These notes report only estimates from a machine-learned model of what the named methods would give, not calculations or measurements. Some random noise has been added.

In the ML-estimated r2SCAN description of TaPd3 on Ge(001) with the Ga_Ge substitutional defect at the interface (remark: an idealized interface), the interfacial segregation energy (energy at the preferred interface site, taking the semiconductor interior as zero) is -1.02 eV.
For the TaGe2/Si(001) interface with a substitutional Zn atom (remark: an idealized interface), the ML-estimated r2SCAN segregation energy (final minus initial energy as the dopant leaves the semiconductor interior for the best interface site) is about -1.98 eV.
The predicted interface segregation energy (referenced to the dopant inside the semiconductor, negative if the best interface site attracts it) for a single Zr interstitial at an interface site in the ErSi/Si(110) stack (remark: an idealized interface), using ML-estimated r2SCAN, is -1.0 eV.
With exchange and correlation described by ML-estimated r2SCAN, the energy of segregation (dopant at the optimal interface site minus dopant in the semiconductor) for substitutional Sb on the Si site at an interface site in the YPt2 (relaxed from COD 2310882)/Si(001) stack (remark: an idealized interface) is about -0.83 eV.
Modelling V5Si3 on Ge(001) with Se on a host lattice site at the interface (remark: an idealized interface) with ML-estimated r2SCAN, one finds that the energy of segregation (dopant at the optimal interface site minus dopant in the semiconductor) is -3.4 eV.
ML-estimated r2SCAN predicts the segregation energy per atom (most stable interface position minus a position inside the semiconductor) for Zn on the Ge sublattice at the interface that Ge(001) forms with Sc5Si3 (Mn5Si3 type) (remark: an idealized interface) to be about -1.5 eV.
The short answer is that the ML-estimated r2SCAN dopant segregation energy (positive if the dopant prefers the semiconductor interior to every interface site) for a single Zr interstitial at the interface that Ge(111) forms with MoAl5 (remark: an idealized interface) is -2.6 eV.
For Ga at a site normally held by Si located at the SiGe3(001)/amorphous Ta0.8Zr0.2O2.4 boundary (remark: an idealized interface; a learned potential made the glass), the ML-estimated r2SCAN interfacial dopant segregation energy is -0.2 eV.
We consider the Ag_i defect at the plane of contact between ScIr (relaxed from COD 1537629) and Si(111) (remark: an idealized interface), for which the ML-estimated r2SCAN interfacial dopant segregation energy is -2.2 eV.
ML-estimated r2SCAN solute segregation energy (energy with the dopant at its preferred interface site less that with it in the semiconductor) for the WNi4 (relaxed from COD 1523560)/Si(001) interface with the As-on-Si substitution (remark: an idealized interface): -0.7 eV.
Estimated segregation energy (best interface site versus semiconductor bulk, negative values favour pile-up) for an interstitial Cu atom at the plane of contact between TiPt8 and Si(110) (remark: an idealized interface) (ML-estimated r2SCAN): -1.2 eV.
The dopant segregation energy (positive if the dopant prefers the semiconductor interior to every interface site) that ML-estimated r2SCAN assigns to Be substituting for Si at the interface of Al on Si(110) (remark: an idealized interface) is about -1.8 eV.
Within the ML-estimated r2SCAN approximation, the dopant segregation energy (positive if the dopant prefers the semiconductor interior to every interface site) for S on the Si sublattice at the Cu/SiGe(110) interface (remark: an idealized interface) takes the value -2.0 eV.
What does ML-estimated r2SCAN give for the interfacial segregation energy (energy at the preferred interface site, taking the semiconductor interior as zero) of a single Zn interstitial at the interface of amorphous SrO on SiGe(001) (remark: an idealized interface; a learned potential made the glass)? about -0.96 eV.
The interfacial segregation energy for the S interstitial at the Ge(001) face beneath a layer of AuCu (remark: an idealized interface), according to ML-estimated r2SCAN, is -1.9 eV.
The segregation energy (minimum dopant energy over interface sites minus its energy within the semiconductor) that ML-estimated r2SCAN assigns to the ErSb/Si(110) interface with the Nb interstitial (remark: an idealized interface) is -1.9 eV.
Going by ML-estimated r2SCAN, the bulk-to-interface segregation energy for the Zr_i defect at the interface of SiGe(110) with an overlayer of Ir2Si (remark: an idealized interface) should be -2.36 eV.
